Estimated by a model fitted to DFT

Task: estimate the ML-r2SCAN result for interstitial Si diffusion in BAs (space group F-43m) (zinc-blende, charge -1).
Answer: migration barrier 1.29 eV

Q: What does ML-HSE06 give for interstitial Mg diffusion in SiC (space group P63mc) (4H, charge +2)?
A: The migration barrier is 2.38 eV.